These calculated values have been blurred a little, so none is exact.

Method: approximate r²SCAN; property: E(0/−1) - E_VBM; structure: Be on Al's site next to a vacancy of Al in wurtzite AlN (P63mc) (remark: Be_Al–v_Al can rearrange into a lower defect); value: 0.5 eV.
Checked the approximate PBE0 E(−3/−4) - E_VBM for a zirconium–oxygen divacancy (V_{Zr}–V_{O}) in ordered Hf0.5Zr0.5O2 (No. 7, compositionally ordered alloy) and got 6.27 eV.
For the E(+2/+1) - E_VBM for the Li–Zn complex (Li_{i}–Zn_{Ga}) in β-gallium oxide, the approximate r²SCAN value is about -0.93 eV.
For reference, the approximate PBE0 E(0/−2) - E_VBM for the Si–Ge complex (Si_{Al}–Ge_{Al}) in α-alumina (No. 167) is 6.51 eV.
System: the vacancy–B complex (V_{N}–B_{Al}) in wurtzite aluminum nitride (No. 186) (remark: B_Al–v_N can rearrange into a lower defect); functional: approximate r²SCAN; E(+3/+2) - E_VBM: about 0.89 eV.
Our approximate HSE estimate of the E(+1/0) - E_VBM for Ga on Si's site next to interstitial Cr in diamond cubic Si (Fd-3m) is about -0.20 eV.
For the E(0/−1) - E_VBM of the vacancy–B complex (V_{N}–B_{Al}) in 2H-aluminum nitride (remark: B_Al–v_N can rearrange into a lower defect), approximate HSE yields 4.89 eV.
Estimated E(+2/0) - E_VBM for a S-site vacancy (V_{S}) in zincblende zinc sulfide (No. 216) (approximate r²SCAN): about 1.48 eV.
